Surrogate-model predictions

With surrogate HSE06, we obtain for a Na atom at an interstitial site beside an Y atom occupying a Si site in α-quartz SiO2 (remark: shallow levels aren't counted) a transition level for +2/+1 relative to the VBM of 0.18 eV.
With surrogate HSE06, we obtain for the Cr_i defect directly beside a single Se atom replacing O in monoclinic HfO2 (remark: shallow levels aren't counted) a transition level above valence band (+2/+1) of 2.87 eV.
Calculations on a complex of the F-on-O substitution and Cr at an interstitial site at nearest-neighbour separation in bixbyite In2O3 (space group Ia-3) with ML-predicted HSE06 (remark: shallow levels aren't counted) yield a transition level above valence band (+3/+2) of 1.78 eV.
With ML-predicted HSE06, we obtain for the nearest-neighbour configuration of one Cl atom in an interstitial position and one Te atom in place of a host As atom in zinc-blende GaAs (remark: shallow levels aren't counted) a position of the +2/0 level above the VBM of 0.35 eV.
With ML-estimated HSE06, we obtain for a single W atom replacing Cd adjacent to Zr at a site normally held by Cd in zinc-blende CdTe (space group F-43m) (remark: shallow levels aren't counted) a ε(+4/+3) above the valence band maximum of 0.11 eV.
Calculations on F on N's site next to Hf on Si's site in orthorhombic Si2N2O with ML-HSE06 (remark: shallow levels aren't counted) yield a (0/-2) level measured from the valence band maximum of 4.96 eV.
Calculations on the Si monovacancy paired with Mo substituting for C at nearest-neighbour distance in 3C-SiC with ML-predicted HSE06 (remark: shallow levels aren't counted) yield a transition level above valence band (+1/0) of 1.27 eV.
With ML-estimated HSE06, we obtain for substitutional As on the Sn sublattice next to a vacancy on the Sn site in rutile SnO2 (remark: shallow levels aren't counted) a +1/0 level relative to the VBM of 1.45 eV.
Calculations on Ge in place of one Ga atom beside As on the Ga site in beta-Ga2O3 (space group C2/m) with ML-predicted HSE06 (remark: shallow levels aren't counted) yield a location of ε(+3/+1) above the valence band edge of 2.54 eV.
Calculations on the Mg_Al-Mg_Al complex in alpha-Al2O3 with ML-estimated HSE06 (remark: shallow levels aren't counted) yield a ε(-1/-2) − E_V of 1.44 eV.
With surrogate HSE06, we obtain for As occupying one O site and a single Sr atom replacing Zr on neighbouring sites in HfZrO4 (space group Pc) (an ordered alloy) (remark: shallow levels aren't counted) a (+3/+1) level measured from the valence band maximum of 2.17 eV.
Calculations on the Sn_Ge-Zn_Ge complex in zinc-blende SiGe (space group F-43m) (an ordered alloy) with estimated HSE06 (remark: shallow levels aren't counted) yield a transition level above valence band (-1/-2) of 0.15 eV.